Estimates from a network trained on simulations for real and hypothetical materials (not first-principles results).

When TiAgAu4 [P4/mmm] is calculated with ML-DFT-r2SCAN, the interband ε2 at 0.75 eV is 48.6.